Estimates from a network trained on simulations for materials that may not exist:

| compound | space group | functional | remark | result |
|---|---|---|---|---|
| zirconium aluminum magnesium oxide glass (Zr₀.₈₈Al₀.₀₉Mg₀.₀₃O₁.₉₂₅) | - | ML-r2SCAN with HSE06's shift | a learned potential made the glass; this method failed a lab check | estimated E_g (Tauc) 5.1 eV |
| Th₂N₂Te | P-3m1 | ML-r2SCAN meta-GGA | - | rigidity modulus 57 GPa |
| Mn₂AlB | P-6m2 | ML-r2SCAN meta-GGA | - | estimated band gap 0.0 eV |
| AlAsP (P fraction 0.75)/AlP interface, strained to GaAs (110) | - | ML-HSE06+SOC | this method failed a lab check | conduction band offset ΔE_c (positive if lower in the first layer) -0.1 eV |